Task: estimate the ML-r2SCAN with HSE06 band edges result for a lead-for-bismuth substitution (PbBi) in monoclinic Bi3CuGeSe7 (space group Cm) (in the growth that favours it most) (remark: further charges may be stable).
Answer: formation energy with Fermi level in mid gap 0.20 eV

Q: What does ML-r2SCAN with HSE06 band edges give for an yttrium-for-europium substitution (YEu) in cubic EuF7Zr (space group Pa-3) (in the growth that favours it most) (remark: further charges may be stable)?
A: The formation energy with Fermi level in mid gap is 0.16 eV.

Q: What does ML-r2SCAN+rVV10 with HSE06 band edges give for an interstitial hydrogen atom (H_i) in cubic HgMg3Se4 (space group P-43m) (in the growth that favours it most) (remark: further charges may be stable)?
A: The formation energy with Fermi level in mid gap is 1.25 eV.

Q: What does an ML model of the study of a defect (r2SCAN, against HSE06's band edges) give for an interstitial hydrogen atom (H_i) in orthorhombic Al3LaO7Sr (space group Cmm2) (remark: further charges may be stable)?
A: The defect's formation energy in mid-gap, under the growth that favours it is 0.98 eV.

Q: What does ML-r2SCAN+rVV10 with HSE06 band edges give for a vacancy on the calcium sublattice (VCa) in tetragonal Be2CaP4Sr3 (space group P-42m) (in the growth that favours it most) (remark: further charges may be stable)?
A: The formation energy with Fermi level in mid gap is 1.45 eV.

Task: estimate the ML-r2SCAN with HSE06 band edges result for the titanium self-interstitial (Ti_i) in cubic O14Pd3Sc4Ti (space group Fd-3m) (in the growth that favours it most) (remark: further charges may be stable).
Answer: formation energy with Fermi level in mid gap 4.02 eV

Task: estimate the ML-r2SCAN with HSE06 band edges result for N on O's site in C4H10N8O6 (space group P-1) (in the growth that favours it most) (remark: further charges may be stable).
Answer: formation energy with Fermi level in mid gap 2.26 eV

Q: What does ML-r2SCAN with HSE06 band edges give for a gallium-for-bismuth substitution (GaBi) in rhombohedral Bi2FeGeO6 (space group R3) (in the growth that favours it most) (remark: further charges may be stable)?
A: The formation energy with Fermi level in mid gap is 1.52 eV.

Task: estimate the ML-r2SCAN with HSE06 band edges result for a vanadium-for-magnesium substitution in tetragonal MgS4Zn3 (space group I-42m) (in the growth that favours it most) (remark: further charges may be stable).
Answer: formation energy with Fermi level in mid gap 0.86 eV

Q: What does ML-r2SCAN with HSE06 band edges give for a vacancy on the calcium sublattice (VCa) in rhombohedral Be5CaP4 (space group R3m) (in the growth that favours it most) (remark: further charges may be stable)?
A: The formation energy with Fermi level in mid gap is 0.50 eV.

Task: estimate the ML-r2SCAN with HSE06 band edges result for an interstitial hydrogen atom (H_i) in orthorhombic BiMnS3SbSe (space group Cmc21) (in the growth that favours it most) (remark: further charges may be stable).
Answer: formation energy with Fermi level in mid gap 1.11 eV

Q: What does ML-r2SCAN+rVV10 with HSE06 band edges give for an interstitial fluorine atom (F_i) in tetragonal HgMgTe2 (space group I-42d) (in the growth that favours it most) (remark: further charges may be stable)?
A: The formation energy with Fermi level in mid gap is 1.32 eV.

Task: estimate the ML-r2SCAN with HSE06 band edges result for a vacancy on the oxygen sublattice (VO) in orthorhombic Ca2MgO9SiZr2 (space group Fmmm) (in the growth that favours it most) (remark: further charges may be stable).
Answer: formation energy with Fermi level in mid gap -0.66 eV

Task: estimate the ML-r2SCAN+rVV10 with HSE06 band edges result for As on S's site in GaS (space group P63/mmc) (in the growth that favours it most) (remark: further charges may be stable).
Answer: formation energy with Fermi level in mid gap 0.76 eV

Task: estimate the ML-r2SCAN with HSE06 band edges result for a vacancy on the arsenic sublattice (VAs) in orthorhombic As2GaLi3 (space group Ibam) (in the growth that favours it most) (remark: further charges may be stable).
Answer: formation energy with Fermi level in mid gap 1.56 eV

Task: estimate the ML-r2SCAN with HSE06 band edges result for a bromine-for-tellurium substitution (BrTe) in orthorhombic FeTe2 (space group Pnnm) (in the growth that favours it most) (remark: further charges may be stable).
Answer: formation energy with Fermi level in mid gap 1.80 eV

Task: estimate the ML-r2SCAN with HSE06 band edges result for a vacancy on the silver sublattice (VAg) in orthorhombic Ag2SiTe3 (space group Pbcn) (in the growth that favours it most) (remark: further charges may be stable).
Answer: formation energy with Fermi level in mid gap -0.03 eV

Q: What does ML-r2SCAN with HSE06 band edges give for Al on Sn's site in BaSn(PO4)2 (space group C2/m) (in the growth that favours it most) (remark: further charges may be stable)?
A: The formation energy with Fermi level in mid gap is -0.22 eV.

Task: estimate the ML-r2SCAN with HSE06 band edges result for Sn on Mg's site in MgSiO3 (space group C2/c) (in the growth that favours it most) (remark: further charges may be stable).
Answer: formation energy with Fermi level in mid gap 1.30 eV

Q: What does ML-r2SCAN with HSE06 band edges give for a vacancy on the selenium sublattice (VSe) in monoclinic AlCu3In2Se6 (space group C2) (in the growth that favours it most) (remark: further charges may be stable)?
A: The formation energy with Fermi level in mid gap is 1.51 eV.

Q: What does ML-r2SCAN+rVV10 with HSE06 band edges give for Sb on Mg's site in Ag2MgGeTe4 (space group I-42m) (in the growth that favours it most) (remark: further charges may be stable)?
A: The formation energy with Fermi level in mid gap is 0.93 eV.

Task: estimate the ML-r2SCAN with HSE06 band edges result for a chromium-for-zinc substitution (CrZn) in tetragonal BeS4Zn3 (space group I-42m) (in the growth that favours it most) (remark: further charges may be stable).
Answer: formation energy with Fermi level in mid gap 1.00 eV

Task: estimate the ML-r2SCAN+rVV10 with HSE06 band edges result for a nitrogen-for-selenium substitution (NSe) in hexagonal Rb2Se2 (space group P-62m) (in the growth that favours it most) (remark: further charges may be stable).
Answer: formation energy with Fermi level in mid gap 3.88 eV

Q: What does ML-r2SCAN with HSE06 band edges give for Sn on Mg's site in MgSnF6 (space group R-3) (in the growth that favours it most) (remark: further charges may be stable)?
A: The formation energy with Fermi level in mid gap is -0.79 eV.